According to ML-optB86b-vdW, Li2Ag2ScTe4 [P-3m1] has a predicted band gap E_g of 0.00 eV.
According to ML-DFT-r2SCAN, the (001) surface of tetragonal FeScSi [P4/nmm] has a work function of 2.97 eV.
At the ML-DFT-r2SCAN level, the (01-13) surface of MoReOsC [P3m1] shows a surface energy per unit area of 3.32 J/m².
At the ML-DFT-HSE06 level, SiTiOx glass (Si:Ti = 97:3) (remark: a learned potential made the glass) shows a predicted electronic band gap taking tail states into account of 5.84 eV.
At the ML-DFT-r2SCAN level, cubic AcB₃H₁₂ [Fm3̄c] shows a m_h* of 1.67 mₑ.
At the ML-DFT-r2SCAN level, the crystalline Sb–a-ZrO₂ interface, with 7 interfacial O atoms per nm² (remark: a learned potential made the glass; this method failed a lab check) shows a gate electrode EWF of 4.96 eV.
At the ML-RPBE level, the (110) surface of tetragonal Co₂Ir [P4/mmm] shows a *CO adsorption energy ΔE from RPBE of -1.77 eV.
At the ML-r²SCAN+U level, tetragonal Cu₂EuNaF₈ [I422] shows a shear modulus of 31.1 GPa.